The ML-estimated Poisson's ratio exhibited by HfTiInN is 0.22.